Estimated by a model fitted to DFT

ML-estimated HSE06 run on monoclinic HfO2, nearest-neighbour pair of Sn on the Hf sublattice and a single K interstitial finished: binding energy, neutral complex from neutral partners = 1.27 eV
ML-predicted HSE06 run on wurtzite GaN, Hf substituting for Ga directly beside a single Ga atom replacing N finished: neutral binding energy = 1.51 eV
ML-hybrid DFT (HSE06) run on diamond cubic Si, pair made of an interstitial vanadium atom and substitutional O finished: pairing energy (> 0 is attractive) for O_{Si}⁰ + vanadiumᵢ⁺¹ ⇌ (O_{Si}–vanadiumᵢ)⁺¹ = 2.06 eV
ML-predicted HSE06 run on 4H-SiC, defect pair of a Lu-for-Si substitution and a vanadium-for-Si substitution finished: binding energy of the complex for Lu_Si^1- + vanadium_Si^1+ → (Lu_Si–vanadium_Si)^0 (positive means attraction) = 0.91 eV